ML estimates for possibly hypothetical materials.

PdCoO₂(011̄2) deposited on MgAg(111) was studied in ML-r²SCAN+rVV10 (remark: this method failed a lab check), where its interfacial work of separation equals 2.1 J m⁻².

Within ML-r²SCAN+rVV10, WSe₂(0001) deposited on TlI(010) (remark: this method failed a lab check) is found to have an interfacial work of separation of 0.3 J m⁻².

Within ML-r²SCAN+rVV10, AlB₂(101̄1) deposited on TiC(100) (remark: this method failed a lab check) is found to have an interfacial work of separation of 2.5 J m⁻².

LaScO₃(001) deposited on Ge(111) was studied in ML-r²SCAN+rVV10 (remark: this method failed a lab check), where its interfacial work of separation equals 1.3 J m⁻².

P63/mmc BaAgP(0001) on P63/mmc MoTe2(0001), fit 2 was studied in ML-r²SCAN+rVV10 (remark: this method failed a lab check), where its interfacial work of separation equals 0.5 J m⁻².

Within ML-r²SCAN+rVV10, δ-NbN(100) deposited on TmIn₃(100) (remark: this method failed a lab check) is found to have an interfacial work of separation of 1.7 J m⁻².

Within ML-r²SCAN+rVV10, Sn(110) deposited on PbClF(001) (remark: this method failed a lab check) is found to have an interfacial work of separation of 0.3 J m⁻².

LiF(100) deposited on NbSi₂(101̄0) was studied in ML-r²SCAN+rVV10 (remark: this method failed a lab check), where its interfacial work of separation equals 0.8 J m⁻².